These calculated values have been blurred a little, so none is exact

We ran approximate HSE on a nearest-neighbor Cu_i–Sc_Hf pair in m-hafnium dioxide and found that its complex binding energy for Sc_Hf⁻ + Cu_i⁺ ⇌ (Sc_Hf-Cu_i)⁰ (positive if bound) is 0.49 eV.